Estimates for ideal, clean interfaces

We ran ML-predicted r²SCAN+rVV10 on Cr3Si(100) [Pm-3n] on a Cu15Si4(100) [I-43d] substrate and found that its work of separation is 3.84 J/m².
When MnSb(10-10) [P63/mmc] on a CsAu(110) [Pm-3m] substrate is calculated with ML-predicted r²SCAN+rVV10 (remark: this method failed a lab check: work of separation), the work of separation is 0.75 J/m².